According to ML-r2SCAN with HSE06's shift, Si0.49Al0.25B0.15Ca0.11OxNy glass (N/(N+O) = 0.29) (remark: a learned potential made the glass; this method failed a lab check) has an estimated Tauc optical gap of 5.50 eV.
At the ML-r2SCAN level, SmAu2Ge2 (space group I4/mmm, tetragonal) shows a bulk resistivity at room temperature of 24.7 micro-ohm cm.